Approximate values from a learned model (not simulated directly)

[ML-r2SCAN+rVV10 with HSE06 band edges] h-BN monolayer/Nb(100) interface (remark: this method failed a lab check): electron barrier = 1.6 eV
[ML-r2SCAN+rVV10 with HSE06 band edges] ZrS₃ monolayer/Re(0001) interface (remark: this method failed a lab check): electron barrier = 0.1 eV
[ML-r2SCAN+rVV10 with HSE06 band edges] InSe monolayer/As(011̄2) interface (remark: this method failed a lab check): electron barrier = 0.4 eV
[ML-r2SCAN+rVV10 with HSE06 band edges] Bi₂Se₃ monolayer/Pd(111) interface (remark: this method failed a lab check): electron barrier = -0.5 eV
[ML-r2SCAN+rVV10 with HSE06 band edges] SnO monolayer/Co(0001) interface (remark: this method failed a lab check): electron barrier = 1.6 eV
[ML-r2SCAN+rVV10 with HSE06 band edges] WSSe monolayer (S side down)/Zr(101̄0) interface (remark: this method failed a lab check): electron barrier = 0.8 eV
[ML-r2SCAN+rVV10 with HSE06 band edges] PdSe₂ monolayer/In(001) interface (remark: this method failed a lab check): electron barrier = 0.7 eV
[ML-r2SCAN+rVV10 with HSE06 band edges] monolayer HfSe2 on Hf(10-10) (remark: this method failed a lab check): electron barrier = 0.3 eV